Machine-learning estimates for possibly hypothetical materials (not first-principles results):

According to ML-r²SCAN+rVV10, R-3m CsICl2(01-12) on Fd-3m Ca2Ta2O7(100), fit 2 has an interface dipole barrier of -0.23 eV.
According to ML-r²SCANh, Ca₈Al₄V₄Ag₂PSe₉ (Pmm2) has an average volume per atom of 21.9 Å³/atom.
At the ML-DFT-r2SCAN level, SrCuSnGe₂PdRu₃ (I4̄m2) shows a C_abs/V of a small sphere in water (400–700 nm) of 17.0 μm²/μm³.
At the ML-r²SCAN with HSE06 band edges level, substitutional Si on the B site in CaAlO(BO₃) (Ccc2) (remark: further charges may be stable) shows a trap depth Ec − Et (+1/0) of 1.76 eV.